Machine-learning estimates, not calculations

When F on Sb's site next to Te on Sb's site in zinc-blende GaSb [F-43m] is calculated with estimated HSE (remark: shallow levels aren't counted), the ε(-1/+1) − E_v is 0.47 eV.
When the arsenic–barium complex (As_Si–Ba_Si) in alpha-quartz SiO2 is calculated with estimated HSE (remark: shallow levels aren't counted), the ε(-1/0) − E_v is 2.47 eV.
When Be on Hf's site next to F on O's site in monoclinic HfO2 [P21/c] is calculated with ML-estimated HSE, the binding energy (energy cost of separating the pair) for Fermi level at the host's own trapped hole's level is 0.24 eV.
We ran ML-HSE on Sc on Zr's site next to W on Zr's site in monoclinic ZrO2 [P21/c] (remark: shallow levels aren't counted) and found that its ε(-1/0) − E_v is 3.74 eV.
We ran ML-predicted HSE on Ca on Ga's site next to K on Ga's site in wurtzite GaN [P63mc] and found that its binding energy (energy cost of separating the pair) for E_F = E_v + E_g/2 is -0.37 eV.
We ran estimated HSE on the tellurium–sodium complex (Te_Si–Na_i) in c-Si and found that its binding energy (energy cost of separating the pair) for n-type limit, E_F = E_c is 0.41 eV.
We ran ML-predicted HSE on Ti on Si's site next to interstitial C in 4H-SiC [P63mc] and found that its binding energy (energy cost of separating the pair) for n-type limit, E_F = E_c is 1.39 eV.
We ran estimated HSE on Al on Si's site next to interstitial F in zinc-blende SiGe [F-43m] (an ordered alloy) and found that its binding energy (energy cost of separating the pair) for neutral defects is 1.36 eV.
We ran ML-estimated HSE on Cu_i migration in ordered ferroelectric Hf0.5Zr0.5O2 (1+ charge state) and found that its migration barrier is 1.18 eV.
When Ag_i migration in orthorhombic Si2N2O (2+ charge state) is calculated with estimated r²SCAN, the migration barrier is 0.65 eV.
When the beryllium–zirconium complex (Be_B–Zr_B) in h-BN is calculated with surrogate HSE (remark: shallow levels aren't counted), the ε(-1/0) − E_v is 4.64 eV.
When La on Al's site next to W on Al's site in wurtzite AlN [P63mc] is calculated with ML-estimated HSE (remark: shallow levels aren't counted), the ε(+1/+2) − E_v is 2.51 eV.
When K on La's site next to interstitial K in hexagonal La2O3 [P-3m1] is calculated with surrogate HSE, the binding energy (energy cost of separating the pair) for K_La× + K_i• ⇌ (K_La-K_i)• is 0.42 eV.
We ran ML-estimated HSE on the calcium–calcium complex (Ca_In–Ca_Zn) in monoclinic InGaZnO4 [P2/m, monoclinic] (an ordered alloy) (remark: shallow levels aren't counted) and found that its ε(-1/0) − E_v is 0.54 eV.
When Be on Al's site next to Y on Al's site in alpha-Al2O3 [R-3c] is calculated with estimated HSE, the binding energy (energy cost of separating the pair) for Be_Al′ + Y_Al× ⇌ (Be_Al-Y_Al)′ is 0.27 eV.
When the gallium–manganese complex (Ga_Si–Mn_Si) in beta-Si3N4 is calculated with ML-estimated HSE, the binding energy (energy cost of separating the pair) for Ga_Si′ + Mn_Si′ ⇌ (Ga_Si-Mn_Si)′′ is -0.53 eV.
We ran ML-r²SCAN on Si_i migration in zinc blende BAs (1+ charge state) and found that its migration barrier is 1.51 eV.
When Mn_i migration in rock salt MgO (3+ charge state) is calculated with ML-r²SCAN, the migration barrier is 0.95 eV.
We ran surrogate HSE on Fe on Ga's site next to Mo on Ga's site in beta-Ga2O3 [C2/m] and found that its binding energy (energy cost of separating the pair) for Fe_Ga× + Mo_Ga•• ⇌ (Fe_Ga-Mo_Ga)•• is 0.09 eV.
When zinc-vacancy-assisted migration of zinc-site tin in zinc blende ZnSe (neutral charge state) is calculated with surrogate r²SCAN, the migration barrier is 1.64 eV.
We ran surrogate HSE on the zirconium–indium complex (Zr_In–In_i) in bixbyite In2O3 [Ia-3, cubic] and found that its binding energy (energy cost of separating the pair) for Zr_In• + In_i••• ⇌ (Zr_In-In_i)•••• is -0.96 eV.
When platinum-vacancy-assisted migration of platinum-site chromium in fcc Pt is calculated with ML-predicted r²SCAN, the migration barrier is 1.25 eV.
When the iron–hydrogen complex (Fe_Sc–H_i) in cubic Sc2O3 [Ia-3, cubic] is calculated with estimated HSE, the binding energy (energy cost of separating the pair) for Fe_Sc•• + H_i• ⇌ (Fe_Sc-H_i)••• is -0.44 eV.
We ran ML-estimated HSE on the boron–hafnium complex (B_In–Hf_In) in cubic InP [F-43m, cubic] and found that its binding energy (energy cost of separating the pair) for B_In× + Hf_In• ⇌ (B_In-Hf_In)• is -0.01 eV.
We ran surrogate HSE on the boron–chlorine complex (B_W–Cl_Se) in 2H-WSe2 and found that its binding energy (energy cost of separating the pair) for neutral defects is 2 eV.
We ran ML-HSE on Al on Si's site next to C on Hf's site in HfSiO4 [I41/amd] and found that its binding energy (energy cost of separating the pair) for Al_Si× + C_Hf•• ⇌ (Al_Si-C_Hf)•• is 1.35 eV.
When the chlorine–zirconium complex (Cl_O–Zr_Zn) in wurtzite ZnO [P63mc, hexagonal] is calculated with estimated HSE, the binding energy (energy cost of separating the pair) for neutral defects is -1.27 eV.
We ran ML-predicted r²SCAN on germanium-vacancy-assisted migration of germanium-site phosphorus in diamond-cubic Ge (1- charge state) and found that its migration barrier is 1.43 eV.
We ran ML-HSE on the copper–oxygen complex (Cu_i–O_i) in zinc blende ZnS [F-43m, cubic] and found that its binding energy (energy cost of separating the pair) for E_F = E_v + E_g/2 is 0.81 eV.
When tellurium-vacancy-assisted migration of tellurium-site silicon in zinc blende ZnTe (neutral charge state) is calculated with estimated HSE, the migration barrier is 1.65 eV.
We ran ML-predicted r²SCAN on cadmium-vacancy-assisted migration of cadmium-site tantalum in zinc blende CdTe (2- charge state) and found that its migration barrier is 1.4 eV.
We ran estimated HSE on the boron–scandium complex (B_C–Sc_C) in cubic diamond (C) and found that its binding energy (energy cost of separating the pair) for neutral defects is 2.81 eV.